Machine-learning estimates, not calculations

At the surrogate r2SCAN+rVV10 level, a film of V2O5(001) on Tm2O2S(0001) shows a W_sep of 0.52 J m⁻².
According to surrogate r2SCAN+rVV10, a film of Ag2F(01-11) on GaAs(110) (remark: this method failed a lab check: work of separation) has a W_sep of 1.03 J m⁻².
At the surrogate r2SCAN+rVV10 level, I-42d CuInSe2(101) on Pbca ZnAs(100) shows a W_sep of 0.68 J m⁻².
At the surrogate r2SCAN+rVV10 level, a film of SiC(110) (F-43m) on ZnSnSb2(110) shows a W_sep of 1.54 J m⁻².
According to surrogate r2SCAN+rVV10, P63/mmc Ti2InN(10-10) on P63/mmc Re(0001) has a W_sep of 2.42 J m⁻².
At the surrogate r2SCAN+rVV10 level, a film of Ba2SnO4(001) on RbGeI3(100) shows a W_sep of 0.47 J m⁻².
According to surrogate r2SCAN+rVV10, a film of YbPd(110) on ZrGe2(021) has a W_sep of 2.05 J m⁻².
At the surrogate r2SCAN+rVV10 level, Pm-3m CoAl(110) on Fm-3m InTe(100) shows a W_sep of 1.45 J m⁻².
At the surrogate r2SCAN+rVV10 level, a film of CoPt(001) on TiAl3(101) shows a W_sep of 4.3 J m⁻².
At the surrogate r2SCAN+rVV10 level, a film of CuNbO3(021) on SrCaSi(001) shows a W_sep of 2.14 J m⁻².
At the surrogate r2SCAN+rVV10 level, a film of CoSi2(111) on Ga2Te5(121) (remark: this method failed a lab check: work of separation) shows a W_sep of 1.16 J m⁻².
At the surrogate r2SCAN+rVV10 level, Zn(0001) on a Pt-terminated PtCoO2(0001) substrate (remark: this method has passed no lab check, and failed one on pairs that react) shows a W_sep of 3.96 J m⁻².